Estimates, from a fitted model

For each compound: ML-estimated band gap [electron volts]; ML-estimated fusion temperature [kelvins]; ML-estimated bulk modulus [GPa]; ML-estimated elastic modulus [gigapascals]; ML-estimated enthalpy of formation ΔH_f [eV/atom]
Hg3O2I2 | 2.21, 735, 33.6, 27.8, -0.48
monoclinic Ga0.75In0.25Al2Te3 (C2/m) | 1.74, 1028, 25.9, 35.9, -0.53
Cs2CdSnTe4 (I-42m) | 1.33, 988, 14.8, 21.1, -0.76
BSbPd | 0.91, 1207, 122, 137, -0.12
Ga2AgS4 | 2.82, 1179, 47.2, 58, -0.75
CaSi2Fe1.98Hg0.02O8 | 2.56, 1510, 113, 140, -2.65
ReNa2H9 | 5.43, 580, 21.4, 31.9, -0.18
TlCl0.99F0.01 | 3.35, 675, 22.9, 23.1, -1.07
Cs3FeO3 | 2.42, 1039, 33.5, 32.7, -1.62
monoclinic Ag3Y13S21 (Cm) | 2.46, 1786, 72, 74, -2.05
Cd3PS4I | 2.67, 1076, 34.6, 40.0, -0.60
K3Nb2S11F | 2.07, 811, 19.0, 26.5, -1.07
triclinic GaPSSe3 (P1) | 2.53, 931, 28.7, 40.2, -0.46
Si3AsH9 | 4.96, 295, 8.3, 15.0, 0.02
Hg3Sb2S2Cl8 | 3.36, 562, 18.6, 21.9, -0.77
orthorhombic AgVCs2O4 (Fddd) | 2.88, 1087, 33.2, 28.6, -1.95
Ti3Li14Ag2O14 | 3.38, 1290, 90, 139, -2.35
H4CuI1.92Re0.08O2 | 2.00, 519, 14.6, 18.2, -0.75
Cd3As1.53P0.47 | 0.14, 1034, 58, 56, -0.15
Br4I2Na2Pd | 1.35, 555, 15.3, 13.8, -0.90
Ga2La6Sc2Se16Zn | 1.62, 1472, 62, 72, -1.82
Cu5B3O9F | 2.41, 1343, 99, 114, -1.68
monoclinic LaO2 (C2/c) | 4.49, 2460, 144, 157, -3.28
Pr0.5Eu1.5O3 | 3.61, 2363, 131, 147, -3.50